Estimates from a network trained on simulations for possibly hypothetical materials (not simulated directly)

compound  theory  remark  result
non-crystalline Sc2O3–SiO2 (35.1 mol% Sc2O3, 64.9 mol% SiO2)  ML-HSE06  a learned potential made the glass  predicted gap with tail states 5.53 eV
non-crystalline SrO–SiO2–Al2O3 (47 mol% SrO, 43.7 mol% SiO2, 9.3 mol% Al2O3)  ML-r2SCAN  a learned potential made the glass  predicted gap with tail states 4.23 eV
non-crystalline Se55As34Si11  ML-HSE06  a learned potential made the glass  predicted gap without tail states 2.38 eV
non-crystalline Si0.43Ta0.33Al0.24O1.27N0.52  ML-HSE06  a learned potential made the glass  predicted gap with tail states 3.56 eV
non-crystalline Al2O3–SiO2–Y2O3 (36.2 mol% Al2O3, 58.2 mol% SiO2, 5.7 mol% Y2O3)  ML-HSE06  a learned potential made the glass  predicted gap with tail states 5.63 eV
non-crystalline Al2O3–La2O3–GeO2 (63.6 mol% Al2O3, 18.2 mol% La2O3, 18.2 mol% GeO2)  ML-HSE06  a learned potential made the glass  predicted gap with tail states 5.23 eV
non-crystalline SiO2-TiO2 (molar ratio 89:11)  ML-r2SCAN  a learned potential made the glass  predicted gap with tail states 4.07 eV
non-crystalline Se65Ga35  ML-r2SCAN+D3  a learned potential made the glass  predicted gap without tail states 1.79 eV